# ML estimates for possibly hypothetical materials

Q: What does ML-r²SCAN+rVV10, quasi-harmonic to first order give for Cl2 I1 Sb1 (Pnma, No. 62)?
A: The average linear CTE at 300 K (r2SCAN) is 35.3 ppm/°C.

Task: estimate the ML-r2SCAN result for Al1 Fe24 N7 Pt8 (Cmcm, No. 63).
Answer: mean linear CTE at 300 K 10.0 ppm/°C